# A fitted model's guesses

V-Nb-Cu compound VNbCu [Cmcm, #63] by ML-DFT-r2SCAN -> minimum unscreened plasma frequency 3.33 eV
CaPt2Sb2 [C2/m] by ML-DFT-r2SCAN -> minimum unscreened plasma frequency 3.83 eV
V-Au compound VAu [Cmcm, #63] by ML-DFT-r2SCAN -> minimum unscreened plasma frequency 2.48 eV
Ca-Zr-Rh compound Ca2ZrRh2 [C2/c, #15] by ML-DFT-r2SCAN -> minimum unscreened plasma frequency 2.16 eV
La6VZn4Rh2Au10 [P1] by ML-DFT-r2SCAN -> minimum unscreened plasma frequency 2.05 eV
ErZr8SbIr2Pd3 [Pm, #6] by ML-DFT-r2SCAN -> minimum unscreened plasma frequency 1.80 eV
Zr-Fe-Rh compound Zr3Fe2Rh [P4/mmm, #123] by ML-DFT-r2SCAN -> minimum unscreened plasma frequency 3.84 eV
GaHf4Se8 [R-3m] by ML-r2SCAN+rVV10 -> minimum unscreened plasma frequency 0.60 eV
ditungsten carbide (W2C) [P-3m1, #164] by ML-DFT-r2SCAN -> minimum unscreened plasma frequency 7.05 eV
La-Fe-Ga compound LaFeGa4 [Pmma, #51] by ML-DFT-r2SCAN -> minimum unscreened plasma frequency 1.74 eV
YZrIr8B2 [P6/mmm] by ML-DFT-r2SCAN -> minimum unscreened plasma frequency 3.20 eV
WFe2B4 (tungsten iron boride) [Immm, #71] by ML-DFT-r2SCAN -> minimum unscreened plasma frequency 3.10 eV
La-Y compound LaY3 [Immm, #71] by ML-DFT-r2SCAN -> minimum unscreened plasma frequency 2.28 eV
La2Hf3Co2Si10Rh3 [Pnnm, #58] by ML-DFT-r2SCAN -> minimum unscreened plasma frequency 1.40 eV
Au5MgAs (gold magnesium arsenide) [P4/mmm, #123] by ML-DFT-r2SCAN -> minimum unscreened plasma frequency 6.70 eV
AlSn2B3 [Cmcm] by ML-DFT-r2SCAN -> minimum unscreened plasma frequency 3.76 eV
Sr2Sc2Bi2As [I4/mmm] by ML-r2SCAN+rVV10 -> minimum unscreened plasma frequency 1.35 eV
Sc6C2AsF2 [C2/m, #12] by ML-DFT-r2SCAN -> minimum unscreened plasma frequency 1.67 eV
Zr9ScTi6N11 (zirconium scandium titanium nitride) [C2/m, #12] by ML-DFT-r2SCAN -> minimum unscreened plasma frequency 2.53 eV
CoPd5As [P4/mmm] by ML-DFT-r2SCAN -> minimum unscreened plasma frequency 3.89 eV
Sc2Ni3Au [P63/mmc] by ML-DFT-r2SCAN -> minimum unscreened plasma frequency 2.80 eV
Hf-In-Zn compound Hf2InZn2 [P4/mbm, #127] by ML-DFT-r2SCAN -> minimum unscreened plasma frequency 2.56 eV
La-Ca compound La2Ca13 [P-1, #2] by ML-DFT-r2SCAN -> minimum unscreened plasma frequency 1.49 eV
Y-Ta-Cu compound YTa2Cu9 [P4/mmm, #123] by ML-DFT-r2SCAN -> minimum unscreened plasma frequency 2.19 eV